Surrogate-model predictions

Task: estimate the estimated HSE06 result for N on Sb's site next to a vacancy of Ga in zinc-blende GaSb (F-43m).
Answer: association energy for N_Sb(0) + v_Ga(-2) → N_Sb–v_Ga(-2) 0.41 eV

Task: estimate the ML-estimated HSE06 result for Ti on the Al sublattice and one Ta atom in place of a host Al atom on neighbouring sites in alpha-Al2O3 (R-3c).
Answer: pair binding energy (Ta_Al(0) + Ti_Al(0) → Ta_Al–Ti_Al(0)) 1.16 eV

Q: What does ML-HSE06 give for the nearest-neighbour pair of Zr on the Al sublattice and the O-on-N substitution in wurtzite AlN?
A: The complex binding energy, O_N(+1) + Zr_Al(-1) → O_N–Zr_Al(0) is 1.37 eV.

Q: What does ML-predicted HSE06 give for one Ca atom in place of a host Hf atom with Ca at a site normally held by Hf as its nearest neighbour in monoclinic HfO2?
A: The binding energy for Ca_Hf(0) + Ca_Hf(0) → Ca_Hf–Ca_Hf(0) is 0.58 eV.